Learned estimates of DFT results for real and hypothetical materials (not calculations).

When Ca4SiAl2 in I4/mmm is calculated with ML-DFT-r2SCAN, the reflectance at 650 nm is 54 %.
When RhZnIn<sub>2</sub> in P4<sub>2</sub>/mnm, no. 136 is calculated with ML-DFT-r2SCAN, the reflectance at 650 nm is 49 %.
We ran ML-DFT-r2SCAN on Ca<sub>5</sub>Bi<sub>2</sub>Zn in I4/mcm, no. 140 and found that its reflectance at 650 nm is 43 %.
When Y<sub>3</sub>Hf<sub>3</sub>Mg<sub>2</sub>V<sub>4</sub>Mo<sub>3</sub>Pt<sub>21</sub> in P6<sub>3</sub>mc, no. 186 is calculated with ML-DFT-r2SCAN, the reflectance at 650 nm is 58 %.